formula & symmetry & functional & remark & result \\
\hline
1L InSe supported on Rh(100) & - & ML-r²SCAN+rVV10 & - & unrelaxed interfacial cleavage energy 1.89 J m-2 \\
amorphous HfO₂ with a crystalline Ta₃Zr metal gate & - & ML-DFT (r2SCAN) & a learned potential made the glass & work of separation with slabs frozen at the interface geometry 3.39 J m-2 \\
amorphous 64.2HfO₂-32.1TiO₂-3.6Y₂O₃ (mol%) & - & ML-r²SCAN+rVV10 & a learned potential made the glass & Young's modulus 140 GPa \\
1L InSe supported on W(110) & - & ML-r²SCAN+rVV10 & - & unrelaxed interfacial cleavage energy 4.24 J m-2 \\
Nb₂PdSe₆ bilayer & - & ML-r²SCAN+rVV10 & this method failed a lab check & work of separation 0.355 J m-2 \\
(101)-oriented CuP₂Pd₂ surface & I4/mmm, No. 139 & ML-DFT (r2SCAN) & - & work function φ 4.88 eV \\
TiPO₃Cl bilayer & - & ML-r²SCAN+rVV10 & this method failed a lab check & work of separation 0.261 J m-2 \\
(100)-oriented Cu₂MgS₂Se₂Si surface & Pmn2₁, No. 31 & ML-r²SCAN+rVV10 & - & surface formation energy 0.49 J m-2 \\